Ag2AlGaTe2Se2 (C2), (011) surface
functional: ML-r2SCAN+rVV10
γ_surf: 0.4 J m-2

Cs4SO5 (C2/c)
functional: ML-HSE06
clamped-ion dielectric permittivity ε(∞): 2.6

HgAl2GeAs4 (Pmn21), Al vacancy, in the growth that favours it most
functional: ML-r2SCAN with HSE06 band edges
remark: further charges may be stable
defect formation energy E^f for a mid-gap Fermi level: 2.1 eV

MgMo2N4 (Pmma), pair of Mg_N and N_Mg antisite defects, charge: 0
functional: ML-r²SCAN
energy required to interchange two atoms on nearby lattice sites: 6.8 eV